Estimates, from a fitted model

Columns: ML-estimated band gap E_g [electron volts]; ML-estimated Debye temperature [K]
Al₀.₄₆Cd₀.₅₄Te₀.₅₅Sb₀.₄₅ | 1.79 201
In₀.₈Sn₀.₂Te | 0.41 163
Sb₀.₈Ga₀.₈₂Cd₀.₁₈Te₀.₂ | 0.80 237
LaFe₀.₄Co₀.₆O₂.₉₉₂ (R-3c, no. 167) | 0.86 410
K₀.₇Li₀.₃FeI₄O₁₂ | 2.48 258
Cd₀.₉₆Hg₀.₀₄Te (P6₃mc, no. 186) | 1.34 157
Eu7H12F2 | 1.70 313
K₂Gd₂Sb₂S₉ | 1.97 217
NbOsSb | 0.97 301
Al₁.₂Ga₀.₈Ag₂Bi₂S₃Cl₈ | 2.20 172
SeS₃ | 2.26 168
CsNa₀.₂₈W₁.₇₂O₆ | 3.49 269
CrHg₃O₆ | 2.23 185
P63/mmc K3Sb0.92Sn0.08 | 1.03 175
CsScSe1.9S0.1O6 | 5.16 273
KLi₀.₈Na₀.₂TiO₃ | 3.93 456
Hg₃OF | 1.57 125
Pr₂ZrCaO₆ (P2₁/c, no. 14) | 4.90 452
SmCoPdN₃ | 0.40 385
AgCdP | 0.51 234
CsH₃(SO₃)₂ | 6.60 215
BaCuOF | 3.11 250
CuAgGeSe₃ | 0.90 202
SbTeF | 1.31 161